Machine-learning estimates for real and hypothetical materials (not calculations):

formula; symmetry; theory; result
Hf₇WO₁₆; #1; ML-r2SCAN; optical permittivity ε_opt 4.98
ZrCl4; P2/c; ML-r2SCAN and r2SCAN+rVV10; optical permittivity ε_opt 3.26
Mg2Nb2O7; P-1; ML-HSE06; optical permittivity ε_opt 3.57
InZrSbO₆; #30; ML-HSE06; optical permittivity ε_opt 4.01
MgBeO₂; #99; ML-r2SCAN; electronic part of the relative permittivity at the r²SCAN level 2.85
C₁₆H₁₂N₂O₃; #2; ML-r2SCAN; electronic part of the relative permittivity at the r²SCAN level 3.20
C₂H₂BF₃IN; #14; ML-r2SCAN and r2SCAN+rVV10; optical permittivity ε_opt 2.55
Y2Ga3B3O12; P-1; ML-HSE06, on the structure from r2SCAN; optical permittivity ε_opt 3.38
ZrFIn; #216; ML-HSE06; optical permittivity ε_opt 15.9
CuInNiF₆; #163; ML-r2SCAN+U and HSE06; optical permittivity ε_opt 2.85
RbAc(SeO₃)₂; #9; ML-HSE06; optical permittivity ε_opt 2.97
Zr₇IrMo₄O₁₆(AsO₄)₈; #1; ML-r2SCAN; electronic part of the relative permittivity at the r²SCAN level 3.54